To the reader: each result here is what a machine-learned model estimates the named functional would give, not a calculation or measurement. Some random noise has been added.

In this work, the binding energy of the complex (energy cost of separating the pair) for neutral pair from neutral constituents for a nearest-neighbor Na_{i}–Sb_{O} pair in tetragonal zirconium silicate (ZrSiO4) (I4_1/amd, No. 141) at the ML-estimated HSE06 level is 3.0 eV.
We report the ML-estimated r2SCAN segregation energy per dopant atom for the Se_Si substitutional defect at the interface between SrGe and Si(110) (remark: an idealized interface) as about -3.5 eV.
In this work, the relaxed work of separation (impurity left on the energetically preferred surface) for HfC(001) covered first with 9.3 atoms of Cl per square nanometre and then with TiN(001) (remark: this method has passed no lab check, and failed one on pairs that react) at the ML-estimated r²SCAN+rVV10 level is 1.31 J m⁻².
We consider the Mn_{W}–Co_{i} complex in 2H-tungsten(IV) selenide (P6_3/mmc), for which the ML-estimated HSE06 binding energy of the complex (neutral defects, positive means attraction) is about 0.8 eV.
Note on the Sb(0001)/Ta2Si(101) boundary decorated with Cl at 1 monolayer coverage (remark: this method has passed no lab check, and failed one on pairs that react): relaxed separation work with ML-estimated r²SCAN+rVV10 is about 0.7 J m⁻².
Here the E_bind for neutral pair from neutral constituents (> 0 is attractive) for the Ta-Cd pair (Ta_Ge–Cd_Si) in zincblende SiGe (alloy in an ordered configuration) is given by ML-estimated HSE06 as 1.00 eV.
ML-estimated r2SCAN predicts the solute segregation energy (energy with the dopant at its preferred interface site less that with it in the semiconductor) for Ta at an interstitial site at an interface site in the PdCu3/Si(111) stack (remark: an idealized interface) to be -2.1 eV.
The short answer is that the ML-estimated r²SCAN+rVV10 relaxed work of separation (cost per unit area of detaching the film, with the impurity on the more favourable face) for TaSi2(10-11) coated with TiN(001), with 11.7 atoms of C per square nanometre at the boundary (remark: this method has passed no lab check, and failed one on pairs that react) is 0.94 J m⁻².
With exchange and correlation described by ML-estimated r2SCAN, the minimum segregation energy (interface minus semiconductor interior, at the most favourable site) for one Sc atom in an interstitial position at the junction of a-Sc0.6La0.4O1.5 and Si(001) (remark: an idealized interface; a learned potential made the glass) is -5.05 eV.
For the binding energy Eb (neutral defects, energy cost of separating the pair) of a pair made of a phosphorus substitutional and a copper interstitial defect in diamond cubic elemental silicon, ML-estimated HSE06 yields 0.52 eV.
The entry for the complex formed when an interstitial Fe atom joins a vacancy whose nearest neighbours include one Se in diamond cubic Si (remark: all defects neutral) records the ML-estimated HSE06 interstitial-to-cluster binding energy as 3.11 eV.
For the relaxed adhesion energy (work per area to split the interface, minimized over which surface keeps the impurity) of an overlayer of V(110) on Ti5Si3(10-10) with Cr at 1/2 monolayer coverage at the buried interface (remark: not checked against measurements), ML-estimated r2SCAN yields 3.77 J m⁻².
